ML estimates for known or invented materials.

| Formula | Method | Remark | ΔE_form [eV atom⁻¹] |
|---|---|---|---|
| SiAlOxNy glass (Si:Al = 87:13, O:N = 70:30) | ML-r²SCAN | a learned potential made the glass | -2.27 |